compound; symmetry; theory; absorption threshold for vertical transitions at α = 1 μm⁻¹ [eV]
SrCuSbSe3; P21/m; ML-r2SCAN+rVV10 shifted to the HSE06 gap; 1.93
C10H8Cu2O8; P21/c; ML-r2SCAN+rVV10 shifted to the HSE06 gap; 3.95
Ba2Rb2HClF4; P4/mmm, #123; ML-r2SCAN+rVV10 shifted to the HSE06 gap; 5.59
AlIn2AsP2; Cmc21, #36; ML-r2SCAN+rVV10 shifted to the HSE06 gap; 1.97
Al4SrBaO8; Imm2, #44; ML-r2SCAN shifted to the HSE06 gap; 6.69
PbNaKF6; P312, #149; ML-r2SCAN shifted to the HSE06 gap; 6.00
GeCd3Br8; R-3m, #166; ML-r2SCAN+rVV10 shifted to the HSE06 gap; 3.95
SnCo(SeO4)2; P2; ML-r2SCAN+U shifted to the HSE06 gap; 4.15